Estimates for ideal, clean interfaces

According to surrogate r2SCAN+rVV10, R-3m PtCoO2(0001) on I-42d AgGaS2(103) (remark: this method failed a lab check: work of separation) has an interfacial work of separation of 3.39 J m⁻².

At the surrogate r2SCAN+rVV10 level, orthorhombic Pd3B (001) on a rhombohedral LaCuO3 (10-14) substrate shows an interfacial work of separation of 2.56 J m⁻².

At the surrogate r2SCAN+rVV10 level, C40 tantalum digermanide (0001) on a Mn5Si3-type Y5Si3 (0001) substrate shows an interfacial work of separation of 2.72 J m⁻².

According to surrogate r2SCAN+rVV10, orthorhombic tin monosulfide (100) on an orthorhombic La3TaO7 (110) substrate has an interfacial work of separation of 0.8 J m⁻².